Estimates for ideal, clean interfaces

compound, functional, work per unit area to separate the interface into two free surfaces [J m-2]
cubic Pd16S7(110) deposited on rock-salt HgPo(110), ML-r²SCAN+rVV10, 2.1
cubic PbTiO3(110) deposited on trigonal SnS2(0001), ML-r²SCAN+rVV10, 0.3